A fitted model's guesses (not calculations)

| formula | symmetry | functional | result |
|---|---|---|---|
| Na<sub>4</sub>CoCr<sub>3</sub>O<sub>8</sub> | R-3, rhombohedral | ML-r2SCAN+U | hole mass 9.7 m₀ |
| ZnAlPS | Cmc2<sub>1</sub>, orthorhombic | ML-HSE06 with spin-orbit coupling where it matters, averaged at 300 K, over all directions | average hole effective mass (HSE06) 0.63 m₀ |
| K<sub>2</sub>Se<sub>2</sub> (potassium diselenide) | P-62m, hexagonal | ML-r2SCAN+rVV10 | hole mass 2.01 m₀ |
| Ni<sub>2</sub>Ge<sub>3</sub>O<sub>8</sub> | C2/m, monoclinic | ML-r2SCAN+U | hole mass 4.4 m₀ |
| BaSrV<sub>2</sub>F<sub>14</sub> | I-42d, tetragonal | ML-DFT (r2SCAN) | hole mass 21.2 m₀ |
| YAg<sub>2</sub>GaS<sub>4</sub> | P1, triclinic | ML-DFT (r2SCAN) | hole mass 0.79 m₀ |
| C<sub>14</sub>H<sub>12</sub>BrBaN<sub>2</sub>O<sub>4</sub> | P2<sub>1</sub>, monoclinic | ML-r2SCAN+rVV10 | hole mass 11.8 m₀ |
| Ce<sub>4</sub>Ti<sub>8</sub>Ga<sub>2</sub>MoO<sub>30</sub> | P1, triclinic | ML-r2SCAN+U | hole mass 5.2 m₀ |
| C<sub>16</sub>H<sub>18</sub>Cl<sub>4</sub>O<sub>2</sub> | P-1, triclinic | ML-r2SCAN+rVV10 | hole mass 7.5 m₀ |
| Ba<sub>5</sub>As<sub>2</sub>O<sub>9</sub>(O<sub>2</sub>) | C2/c, monoclinic | ML-DFT (r2SCAN) | hole mass 7.8 m₀ |
| C<sub>7</sub>H<sub>8</sub>CdN<sub>4</sub>O<sub>5</sub>S | P2<sub>1</sub>, monoclinic | ML-r2SCAN+rVV10 | hole mass 7.9 m₀ |
| Cu<sub>2</sub>Be<sub>3</sub>O<sub>4</sub> | R-3m, rhombohedral | ML-r2SCAN+U | hole mass 2.27 m₀ |
| MnGaO3 | Cmcm | ML-r2SCAN+U | hole mass 3.01 m₀ |
| Na<sub>3</sub>Ce<sub>2</sub>AcS<sub>6</sub> | C2/m, monoclinic | ML-r2SCAN+rVV10 | hole mass 48 m₀ |
| LiLaW<sub>3</sub>O<sub>8</sub> | P3m1, trigonal | ML-r2SCAN+U | hole mass 4.5 m₀ |
| SrTlCo<sub>3</sub>PbBr<sub>12</sub> | C222<sub>1</sub>, orthorhombic | ML-r2SCAN+U+rVV10 | hole mass 3.8 m₀ |
| RbKHfO<sub>3</sub> | P2<sub>1</sub>/m, monoclinic | ML-DFT (r2SCAN) | hole mass 4.9 m₀ |
| PtCrHfO<sub>6</sub> | P4<sub>2</sub>nm, tetragonal | ML-DFT (r2SCAN) | hole mass 2.90 m₀ |
| Fr<sub>4</sub>PdPtCl<sub>8</sub> | P4/mmm, tetragonal | ML-r2SCAN+rVV10 | hole mass 4.2 m₀ |
| Ba<sub>5</sub>Au<sub>2</sub>O<sub>8</sub> | I4/mmm, tetragonal | ML-DFT (r2SCAN) | hole mass 1.88 m₀ |
| Na<sub>2</sub>K<sub>2</sub>WO<sub>6</sub> | P-31m, trigonal | ML-DFT (r2SCAN) | hole mass 8.9 m₀ |
| BeMn2F6 | Ccce | ML-r2SCAN+U | hole mass 12.3 m₀ |
| Cs<sub>2</sub>CeRb<sub>2</sub>Te<sub>4</sub> | C2/m, monoclinic | ML-r2SCAN+rVV10 | hole mass 2.16 m₀ |
| NpOF | P4/nmm, tetragonal | ML-DFT (r2SCAN) | hole mass 16.4 m₀ |
| C<sub>14</sub>H<sub>22</sub>CoN<sub>4</sub>O<sub>10</sub> | P-1, triclinic | ML-r2SCAN+rVV10 | hole mass 23.5 m₀ |
| Li<sub>2</sub>ZnGeBr<sub>6</sub> | P1, triclinic | ML-HSE06 with spin-orbit coupling where it matters, averaged at 300 K | average hole effective mass (HSE06) 1.61 m₀ |
| Cs<sub>10</sub>Sr<sub>3</sub>U<sub>3</sub>Te<sub>10</sub>Se<sub>12</sub> | P-1, triclinic | ML-r2SCAN+rVV10 | hole mass 5.8 m₀ |
| Na<sub>2</sub>ThFeTe<sub>4</sub> | Pnma, orthorhombic | ML-r2SCAN+rVV10 | hole mass 2.52 m₀ |
| KHgBr<sub>2</sub>I | P2<sub>1</sub>/m, monoclinic | ML-r2SCAN+rVV10 | hole mass 1.93 m₀ |
| NiBr<sub>2</sub> (nickel bromide) | P2/m, monoclinic | ML-r2SCAN+U+rVV10 | hole mass 1.67 m₀ |
| Nd<sub>2</sub>CuSbSe<sub>5</sub> | Pnma, orthorhombic | ML-r2SCAN+rVV10 | hole mass 1.23 m₀ |
| jadarite (NaLiHSiB<sub>3</sub>O<sub>8</sub>) | - | ML-DFT (r2SCAN) | hole mass 14.6 m₀ |